Surrogate-model predictions

wurtzite ZnO (P63mc), Te on O's site next to Ti on Zn's site | ML-predicted HSE | binding energy of the complex (positive means attraction) for E$_F$ = E$_v$ + E$_g$/2 0.16 eV
monoclinic ZrO2 (P21/c), B on Zr's site next to W on Zr's site | surrogate HSE | binding energy of the complex (positive means attraction) for B$_\text{Zr}$′ + W$_\text{Zr}$′ → (B$_\text{Zr}$-W$_\text{Zr}$)′′ 0.18 eV
monoclinic hafnium oxide (P2$_1$/c), B dopant on a Hf site paired with H in an interstitial position | ML-predicted HSE | binding energy of the complex (positive means attraction) for neutral pair from neutral constituents 5.82 eV
alpha-quartz germanium dioxide, Sr dopant on a Ge site paired with H in an interstitial position | ML-predicted HSE | binding energy of the complex (positive means attraction) for E$_F$ = E$_v$ + E$_g$/2 2.58 eV
alpha-alumina (R$\bar{3}$c), Be dopant on an Al site paired with a Se dopant on an O site | estimated HSE | binding energy of the complex (positive means attraction) for Be$_\text{Al}^{•}$ + Se$_\text{O}^{•••}$ → (Be$_\text{Al}$-Se$_\text{O}$)$^{••••}$ 2.38 eV
zinc blende gallium phosphide, As dopant on a Ga site paired with a Be dopant on a Ga site | ML-estimated HSE | binding energy of the complex (positive means attraction) for As$_\text{Ga}^{••}$ + Be$_\text{Ga}$′ → (As$_\text{Ga}$-Be$_\text{Ga}$)$^{•}$ 0.68 eV
ordered Hf$_{0.5}$Zr$_{0.5}$O$_2$ (Pc), W dopant on a Hf site paired with a Zn dopant on a Hf site, chemically ordered alloy | surrogate HSE | binding energy of the complex (positive means attraction) for neutral pair from neutral constituents 5.32 eV
wurtzite gallium nitride, Hf dopant on a Ga site paired with an Y dopant on a Ga site | estimated HSE | binding energy of the complex (positive means attraction) for Hf$_\text{Ga}^{•}$ + Y$_\text{Ga}^{×}$ → (Hf$_\text{Ga}$-Y$_\text{Ga}$)$^{•}$ 0.07 eV
β-gallium oxide (C2/m), Zr dopant on a Ga site paired with N in an interstitial position | surrogate HSE | binding energy of the complex (positive means attraction) for neutral pair from neutral constituents 2.34 eV
sinoite (disilicon dinitride oxide), As dopant on an O site paired with a Ca dopant on a Si site | estimated HSE | binding energy of the complex (positive means attraction) for n-type limit, E$_F$ = E$_c$ -1.3 eV
rhombohedral LaAlO3 (R-3c), Mg on Al's site next to W on La's site | ML-estimated HSE | binding energy of the complex (positive means attraction) for Mg$_\text{Al}$′ + W$_\text{La}^{×}$ → (Mg$_\text{Al}$-W$_\text{La}$)′ 0.26 eV
IGZO (P2/m), Be dopant on an In site paired with a Zr dopant on a Ga site, chemically ordered alloy | surrogate HSE | binding energy of the complex (positive means attraction) for Be$_\text{In}^{•}$ + Zr$_\text{Ga}^{•}$ → (Be$_\text{In}$-Zr$_\text{Ga}$)$^{••}$ 0.04 eV
carbon (Fd$\bar{3}$m), O on a lattice site paired with Fe in an interstitial position | ML-predicted HSE | binding energy of the complex (positive means attraction) for n-type limit, E$_F$ = E$_c$ 4.39 eV
cubic yttrium oxide (Ia$\bar{3}$), Si dopant on an Y site paired with N in an interstitial position | surrogate HSE | binding energy of the complex (positive means attraction) for Si$_\text{Y}$′ + N$_\text{i}$′′′ → (Si$_\text{Y}$-N$_\text{i}$)′′′′ 0.54 eV
ZrSiO4 (I41/amd), Ni on Zr's site next to Ti on Zr's site | estimated HSE | binding energy of the complex (positive means attraction) for neutral pair from neutral constituents 0.1 eV
beta-silicon nitride, Hf dopant on a Si site paired with Li in an interstitial position | ML-predicted HSE | binding energy of the complex (positive means attraction) for Hf$_\text{Si}^{×}$ + Li$_\text{i}$′ → (Hf$_\text{Si}$-Li$_\text{i}$)′ 1.65 eV
alpha-calcium fluoride, Cl in an interstitial position paired with Co in an interstitial position | ML-estimated HSE | binding energy of the complex (positive means attraction) for neutral pair from neutral constituents 3.5 eV
4H-silicon carbide, P dopant on a Si site paired with Cl in an interstitial position | ML-HSE | binding energy of the complex (positive means attraction) for n-type limit, E$_F$ = E$_c$ 0.67 eV
cubic boron arsenide (F$\bar{4}$3m), Mo dopant on a B site paired with a Na dopant on a B site | ML-estimated HSE | binding energy of the complex (positive means attraction) for Mo$_\text{B}^{×}$ + Na$_\text{B}$′′ → (Mo$_\text{B}$-Na$_\text{B}$)′′ 0.41 eV
wurtzite aluminum nitride (P6$_3$mc), La dopant on an Al site paired with a Sn dopant on an Al site | ML-estimated HSE | binding energy of the complex (positive means attraction) for La$_\text{Al}^{×}$ + Sn$_\text{Al}$′ → (La$_\text{Al}$-Sn$_\text{Al}$)′ 0.35 eV
zinc blende indium phosphide, La dopant on an In site paired with F in an interstitial position | estimated HSE | binding energy of the complex (positive means attraction) for La$_\text{In}^{×}$ + F$_\text{i}^{•}$ → (La$_\text{In}$-F$_\text{i}$)$^{•}$ 0.35 eV
zinc blende gallium antimonide, Ti dopant on a Ga site paired with an Y dopant on a Ga site | surrogate HSE | binding energy of the complex (positive means attraction) for Ti$_\text{Ga}^{•}$ + Y$_\text{Ga}^{×}$ → (Ti$_\text{Ga}$-Y$_\text{Ga}$)$^{•}$ 0.05 eV
h-boron nitride, Sn dopant on a B site paired with a W dopant on a B site | surrogate HSE | binding energy of the complex (positive means attraction) for Sn$_\text{B}^{×}$ + W$_\text{B}^{•}$ → (Sn$_\text{B}$-W$_\text{B}$)$^{•}$ 1.01 eV
2H-molybdenum disulfide (P6$_3$/mmc), Si dopant on a S site paired with Ni in an interstitial position | ML-HSE | binding energy of the complex (positive means attraction) for E$_F$ = E$_v$ + E$_g$/2 1.08 eV
rutile tin dioxide, Te dopant on an O site paired with Li in an interstitial position | ML-estimated HSE | binding energy of the complex (positive means attraction) for Te$_\text{O}^{••••}$ + Li$_\text{i}^{•}$ → (Te$_\text{O}$-Li$_\text{i}$)$^{•••••}$ -0.73 eV
diamond-cubic germanium (Fd$\bar{3}$m), F in an interstitial position paired with Na in an interstitial position | estimated HSE | binding energy of the complex (positive means attraction) for F$_\text{i}$′ + Na$_\text{i}^{•}$ → (F$_\text{i}$-Na$_\text{i}$)$^{×}$ 0.53 eV
CuAu-I ordered In$_{0.5}$Ga$_{0.5}$As, Si dopant on an In site paired with an Y dopant on an In site, chemically ordered alloy | ML-estimated HSE | binding energy of the complex (positive means attraction) for n-type limit, E$_F$ = E$_c$ 0.04 eV
anatase titanium dioxide, Lu dopant on a Ti site paired with a Sr dopant on a Ti site | ML-estimated HSE | binding energy of the complex (positive means attraction) for n-type limit, E$_F$ = E$_c$ -0.22 eV
2H-tungsten diselenide, C dopant on a Se site paired with a S dopant on a Se site | surrogate HSE | binding energy of the complex (positive means attraction) for n-type limit, E$_F$ = E$_c$ 0.07 eV
cubic scandium oxide, Sb dopant on a Sc site paired with K in an interstitial position | ML-HSE | binding energy of the complex (positive means attraction) for Sb$_\text{Sc}^{×}$ + K$_\text{i}^{•}$ → (Sb$_\text{Sc}$-K$_\text{i}$)$^{•}$ 0.24 eV
diamond cubic silicon, Mn in an interstitial position paired with a native Si interstitial | ML-HSE | binding energy of the complex (positive means attraction) for Mn$_\text{i}^{×}$ + Si$_\text{i}$′ → (Mn$_\text{i}$-Si$_\text{i}$)′ 2.33 eV